Surrogate-model predictions

| crystal | functional | remark | work of separation [J/m2] |
|---|---|---|---|
| SrHg(100) (Pm-3m)/Ni₃N(0001) (P6₃22) junction | estimated r2SCAN+rVV10 | - | 3.08 |
| V₃Sn(100) (Pm-3n)/TiAl₃(001) (I4/mmm) junction | estimated r2SCAN+rVV10 | - | 3.24 |
| ZrS(001) (P4/nmm)/RuGe(100) (P2₁3) junction | estimated r2SCAN+rVV10 | this method failed a lab check: work of separation | 1.55 |
| Pmmn RuB2(001) on Fm-3m PtSn2(111) | estimated r2SCAN+rVV10 | - | 2.5 |
| Rb₂Se(110) (Fm-3m)/CaCN₂(11-20) (R-3m) junction | estimated r2SCAN+rVV10 | - | 0.72 |
| Ir₃Si(101) (I4/mcm)/Zn₂PN₃(100) (Cmc2₁) junction | estimated r2SCAN+rVV10 | this method failed a lab check: work of separation | 2.18 |
| Bi(0001)/N-terminated Ti₃AlN(111) | estimated r2SCAN+rVV10 | this method has passed no lab check, and failed one on pairs that react | 0.7 |
| Ta₂C(0001) (P-3m1)/Hf₂Ge(211) (I4/mcm) junction | estimated r2SCAN+rVV10 | - | 4.56 |